## Al1 Nb1 O4 (space group I41md, no. 109), temperature: 300
ML-DFT-r2SCAN results
average lattice thermal conductivity κL at room temperature without isotope scattering (Boltzmann transport equation, r2SCAN): 6.4 W/m-K

## ordered Cd0.5Zn0.5S (space group P-4m2, no. 115), at 300 kelvin
ML-DFT-r2SCAN results
isotopically pure lattice thermal conductivity: 14.6 W/m-K

## Li13H13C18N6O6 (space group P-1), at 300 K
ML-DFT-r2SCAN results
isotopically pure lattice thermal conductivity: 2.36 W/m-K

## F1 K2 O3 Ta1 (space group P3m1, no. 156), at 300 kelvin
ML-DFT-r2SCAN results
isotopically pure lattice thermal conductivity: 1.91 W/m-K

## F8 Np1 Rb3 (space group P-6, no. 174), at 300 kelvin
ML-DFT-r2SCAN results
isotopically pure lattice thermal conductivity: 0.79 W/m-K

## Bi1 F1 Sr2 (space group P21/c, no. 14)
ML-DFT-r2SCAN results
average lattice thermal conductivity κL at room temperature without isotope scattering (Boltzmann transport equation, r2SCAN): 1.09 W/m-K

## B1 Ca1 Li1 O3 (space group Pbca, no. 61)
ML-DFT-r2SCAN results
average lattice thermal conductivity κL at room temperature without isotope scattering (Boltzmann transport equation, r2SCAN): 3.4 W/m-K

## ordered CsTe0.5Se1.5 (space group P21/c, no. 14)
ML-r2SCAN+rVV10 results
average lattice thermal conductivity κL at room temperature without isotope scattering (Boltzmann transport equation, r2SCAN): 0.288 W/m-K